Estimates for ideal, clean interfaces

[estimated r2SCAN+rVV10] Ba(110) on NaCl(110) (rock salt structure) (remark: this method failed a lab check: a work of adhesion's change between two substrates): work of separation = 0.5 J/m²
[estimated r2SCAN+rVV10] Al-ended Nb2AlC(0001) covered by Al(111) (remark: this method has passed no lab check, and failed one on pairs that react): work of separation = 2.4 J/m²
[estimated r2SCAN+rVV10] I4/mmm Gd2BiO2(001) on P4/nmm TaMoN(001): work of separation = 2.3 J/m²
[estimated r2SCAN+rVV10] Nb5Si3(110)/Ca3BiN(100) interface (remark: this method failed a lab check: work of separation): work of separation = 1.7 J/m²
[estimated r2SCAN+rVV10] trigonal La2O3(0001)/Er2O2Se(0001) interface: work of separation = 2.1 J/m²
[estimated r2SCAN+rVV10] Fm-3m Pd(111) on P213 RhSi(100): work of separation = 3.7 J/m²
[estimated r2SCAN+rVV10] Pd3S(110)/PdHg(111) interface: work of separation = 2.7 J/m²
[estimated r2SCAN+rVV10] C2/m CoGe(001) on P213 CoSi(110): work of separation = 3.4 J/m²
[estimated r2SCAN+rVV10] NbSi2(11−21) covered by Ce(111) (remark: this method has passed no lab check, and failed one on pairs that react): work of separation = 3.1 J/m²
[estimated r2SCAN+rVV10] TiW(100) [bcc (100)]/MgSb2O6(100) interface (remark: this method failed a lab check: work of separation): work of separation = 4.2 J/m²
[estimated r2SCAN+rVV10] PaOBr3(10-1)/Bi2OS2(001) interface: work of separation = 0.3 J/m²
[estimated r2SCAN+rVV10] Nb3Al2C(100)/ZnP2(001) interface (remark: this method failed a lab check: work of separation): work of separation = 2.1 J/m²
[estimated r2SCAN+rVV10] YB2(11-20)/TaN(10-11) [P-6m2] interface: work of separation = 4.2 J/m²
[estimated r2SCAN+rVV10] Cu3Sn(100)/NdCd(100) interface: work of separation = 2.3 J/m²
[estimated r2SCAN+rVV10] PtSi(100)/NbAu2(10-10) interface: work of separation = 4.1 J/m²
[estimated r2SCAN+rVV10] GdVO4(110)/K2PtS2(001) interface: work of separation = 0.4 J/m²
[estimated r2SCAN+rVV10] hexagonal C(0001)/MgTe(10-10) interface (remark: this method failed a lab check: work of separation): work of separation = 0.2 J/m²
[estimated r2SCAN+rVV10] InN(11-20)/TiPtGe(100) interface: work of separation = 3.2 J/m²
[estimated r2SCAN+rVV10] P63mc MoN(11-20) on P4/mmm CoPt(001): work of separation = 4 J/m²
[estimated r2SCAN+rVV10] I4/mcm V5Si3(110) on Fm-3m ZrN(100): work of separation = 3.6 J/m²
[estimated r2SCAN+rVV10] YSe(100)/MnTe(10-10) interface (remark: this method failed a lab check: work of separation): work of separation = 0.7 J/m²
[estimated r2SCAN+rVV10] TiSe(10-10)/K2S3(010) interface (remark: this method failed a lab check: work of separation): work of separation = 1.1 J/m²
[estimated r2SCAN+rVV10] Ti5Al2C3(0001)/SrTa4O11(10-12) interface (remark: this method failed a lab check: work of separation): work of separation = 3 J/m²
[estimated r2SCAN+rVV10] V2C(110) covered by Be(0001) (remark: this method has passed no lab check, and failed one on pairs that react): work of separation = 3.7 J/m²
[estimated r2SCAN+rVV10] YGe(001)/TlInTe2(110) interface (remark: this method failed a lab check: work of separation): work of separation = 1.3 J/m²
[estimated r2SCAN+rVV10] Sr3SiO(010)/Ar(100) interface: work of separation = 0.1 J/m²
[estimated r2SCAN+rVV10] PtCoO2(01-12)/Pb(100) interface: work of separation = 1.4 J/m²
[estimated r2SCAN+rVV10] CoPt(101)/BaS3(101) interface (remark: this method failed a lab check: work of separation): work of separation = 1.4 J/m²
[estimated r2SCAN+rVV10] La2O2Te(101)/hexagonal CdS(10-10) interface: work of separation = 0.9 J/m²
[estimated r2SCAN+rVV10] Pt3Ge2(100)/monoclinic HfO2(10-1) interface (remark: this method failed a lab check: work of separation): work of separation = 1.1 J/m²
[estimated r2SCAN+rVV10] Mo3Ge(100)/cubic BN(100) interface (remark: this method failed a lab check: work of separation): work of separation = 3.6 J/m²
[estimated r2SCAN+rVV10] Al(111)/PrOI(001) interface (remark: this method failed a lab check: work of separation): work of separation = 0.2 J/m²